Machine-learning estimates, not calculations

Task: estimate the estimated hybrid DFT (HSE06) result for a Re$_\text{W}$-F$_\text{S}$ pair in tungstenite (WS$_2$) (P6$_3$/mmc, #194).
Answer: E$_{bind}$ (positive = bound) for neutral defects 0.57 eV

Q: What does surrogate hybrid DFT (HSE06) give for an O$_\text{N}$-Hf$_\text{Si}$ pair in sinoite (Si$_2$N$_2$O)?
A: The E$_{bind}$ (positive = bound) for neutral defects is 0.99 eV.

Q: What does estimated DFT (r2SCAN) give for interstitial sulfur diffusion in cubic SiC (F$\bar{4}$3m, #216) (3C, 2- charge state)?
A: The migration barrier is 1.9 eV.

Q: What does ML-estimated hybrid DFT (HSE06) give for a La$_\text{Ge}$-La$_\text{Ge}$ pair in zincblende SiGe (atomically ordered alloy)?
A: The E$_{bind}$ (positive = bound) for Fermi level at the valence band maximum is 0.62 eV.